# ML estimates for known or invented materials (not calculations)

- CaZr(BO3)2 [R-3]: ML-r2SCAN shifted to the HSE06 gap Abbe number (νd) 51.8
- Cu2CeTe3 [Imm2]: ML-r2SCAN+rVV10 E_coh with spin-orbit coupling 3.90 eV atom⁻¹
- Sc(0001) on PbWO4(001) (scheelite structure): ML-r2SCAN+rVV10 (remark: this method failed a lab check) contact angle 37 °
- Zr3Pd4Bi2Sb2 [I-42m]: ML-r2SCAN shifted to the HSE06 gap birefringence Δn at 589 nm 0.29
- Ba6Mn8S15(110) slab [I4/m], from the bulk band edges: ML-r²SCAN electron affinity χ 2.76 eV
- ZnSb2(PO4)2(OH)2 [P1]: ML-r²SCAN volume 12.9 Å³/atom
- Zn11Ni14Sn6Au4 [Pca2_1]: ML-r²SCAN B 139 GPa
- Zr5Sr2Te2 [Cmce]: ML-r²SCAN C33 99 GPa